Estimates from a network trained on simulations for materials that may not exist.

- RbAlF₄ in P-62m, hexagonal: ML-hybrid DFT (HSE06) clamped-ion dielectric permittivity ε(∞) 1.93